Formula & Symmetry & Theory & Maximum theoretical PV efficiency for a 0.5-micrometer-thick absorber (direct absorption only) [%] \\
\hline
Ag2 Mg4 Ni1 Pb3 Rb8 Ti1 & Amm2 & ML-r²SCAN shifted to the HSE06 gap with spin–orbit coupling & 9.3 \\